Estimates, from a fitted model

For each compound: ML-estimated band gap [electron-volts]; ML-estimated thermal conductivity [W/(m K)]; ML-estimated Debye temperature [K]; ML-estimated mean atomic volume [Å³]
K4AgSnBiCl12 | 2.67, 0.36, 173, 28.9
CuGa0.05Al0.95Br4 | 4.19, 0.72, 155, 29.1
La0.9Rb0.1VI5O16 | 3.25, 1.1, 246, 15.51
Mo0.41W0.59S2 | 2.03, 79, 278, 17.80
Fe2H7Rb | 2.42, 2.6, 314, 11.04
BaFSe | 2.10, 1.5, 230, 24.5
Ho0.73Lu0.27VO4 | 3.68, 6.5, 414, 13.17
Cl8Cu3Sb4Se6 | 1.39, 0.77, 191, 25.1
N2O2Pr2Ti | 1.91, 2.8, 438, 13.84
GeLiO4Sc | 5.68, 5.0, 585, 11.13
Be2Co4N2O13 | 2.45, 5.4, 454, 11.00
CaNd2O4 | 4.98, 2.2, 401, 15.04
BrHg3O4Sm | 2.38, 1.2, 185, 17.53
Be3(BO3)2 | 8.41, 14, 896, 8.39
Ag0.51Cu2.49PS4 | 2.36, 1.0, 313, 18.19
Ge3IrP3 | 1.30, 10, 431, 17.39